{"formula": "ZrPdPtAl", "sg": "F-43m", "xc": "ML-DFT (r2SCAN)", "modulus of rigidity (G) [GPa]": 21}
{"formula": "Ca3Y3Si6WN15", "sg": "P2", "xc": "ML-DFT (r2SCAN)", "modulus of rigidity (G) [GPa]": 83}
{"formula": "Ba2RuS4", "sg": "Cmce", "xc": "ML-DFT (r2SCAN)", "modulus of rigidity (G) [GPa]": 24}
{"formula": "As2 Ba4 O1", "sg": "I4/mmm", "xc": "ML-r2SCAN+rVV10", "modulus of rigidity (G) [GPa]": 24}
{"formula": "Cu2CrPb4", "sg": "P-42m", "xc": "ML-r2SCAN+rVV10", "modulus of rigidity (G) [GPa]": 20}
{"formula": "Cs1 S4 U2", "sg": "P2₁/m", "xc": "ML-DFT (r2SCAN)", "modulus of rigidity (G) [GPa]": 18}
{"formula": "Ag2 Ge1 Ni2", "sg": "P3̄m1", "xc": "ML-DFT (r2SCAN)", "modulus of rigidity (G) [GPa]": 38}
{"formula": "As3 Sc1 W1", "sg": "Pbcm", "xc": "ML-DFT (PBEsol)", "modulus of rigidity (G) [GPa]": 69}
{"formula": "Y2Sc8As2P5", "sg": "P2/m", "xc": "ML-DFT (r2SCAN)", "modulus of rigidity (G) [GPa]": 57}
{"formula": "Al1 Ir6 Ti5", "sg": "Immm", "xc": "ML-DFT (PBEsol)", "modulus of rigidity (G) [GPa]": 107}
{"formula": "C₉H₂₅NOPbSi₂", "sg": "P1̄", "xc": "ML-r2SCAN+rVV10", "modulus of rigidity (G) [GPa]": 4.8}
{"formula": "Sr7MgBe13Sb14", "sg": "P3m1", "xc": "ML-DFT (r2SCAN)", "modulus of rigidity (G) [GPa]": 38}